All results below come from a machine-learned surrogate that estimates what the named method would give; none is a calculation or measurement. Some random noise has been added.

What does ML-predicted DFT-HSE06 give for the binding energy (positive if they attract) (between neutral defects) of the Cr_i–Li_Be complex in wurtzite BeO (P6_3mc)? about 8.3 eV.
Note on interstitial Fe next to interstitial Ta in HfO2 (Pca21): binding energy (positive if they attract) (between neutral defects) with ML-predicted DFT-HSE06 is about 0.31 eV.
The ML-predicted DFT-HSE06 functional places the pair binding energy (neutral pair from neutral constituents, > 0 is attractive) for the complex formed by a vacant Si site and Cr in an interstitial position (Vac<sub>Si</sub>–Cr<sub>i</sub>) in zinc blende SiC at about 8.6 eV.
Property: association energy for neutral defects (positive if bound); system: Br on C's site next to F on C's site in 4H-SiC (P63mc); ML-predicted DFT-HSE06 value: about 2.55 eV.
According to ML-predicted DFT-HSE06, the binding energy (positive if they attract) (between neutral defects) for a defect pair of Sn replacing Ga and interstitial Cl in GaN equals 2.1 eV.
ML-predicted DFT-HSE06 puts the binding energy of the complex (neutral defects, > 0 is attractive) for interstitial Cl next to interstitial Cu in 2H-MoS2 (P63/mmc) at 0.81 eV.
The complex binding energy (positive = bound) for neutral pair from neutral constituents for the $\mathrm{O_{i}}$–$\mathrm{Fe_{i}}$ pair in CdTe, according to ML-predicted DFT-HSE06, is 3.15 eV.
For substitutional P on the Se site in the first coordination shell of an added Fe atom on top of the layer in single-layer MoSe2, the binding energy (neutral pair relative to its separate neutral parts, positive if bound) at the ML-predicted DFT-HSE06 level of theory is about 1.5 eV.
The binding energy of the complex (neutral defects, energy released on pairing) obtained with ML-predicted DFT-HSE06 for a nearest-neighbor Va_Te–Sb_Te pair in cubic cadmium telluride is 1.41 eV.
For a pair made of a P dopant on an Y site and interstitial Zn in cubic yttrium oxide (Ia-3, no. 206), the Eb (isolated defects minus complex) for neutral pair from neutral constituents expected from ML-predicted DFT-HSE06 is 2.8 eV.
If you need the binding energy E_b (neutral defects, positive = bound) for Pd substituting for Ga paired with Nb in an interstitial position (Pd_Ga–Nb_i) in beta-gallium oxide, ML-predicted DFT-HSE06 gives 3.5 eV.
Property: binding energy (positive if they attract) (between neutral defects); system: a P–Fe defect pair (P_O–Fe_Al) in alpha-Al2O3 (R-3c); ML-predicted DFT-HSE06 value: 2.1 eV.
Property: binding energy (neutral pair from neutral constituents, energy released on pairing); system: hydrogen in an interstitial position complexed with copper on the lanthanum site in hexagonal lanthanum(III) oxide (P-3m1, no. 164); ML-predicted DFT-HSE06 value: 4.5 eV.
ML-predicted DFT-HSE06 puts the binding energy (positive if they attract) (between neutral defects) for the Ta(Ti)–Hf(i) pair in rutile TiO2 at about -1.0 eV.
